ML estimates.

When LiTlYBr5 [C2/c] is calculated with ML-r²SCAN+rVV10, the B0 is 17.4 GPa.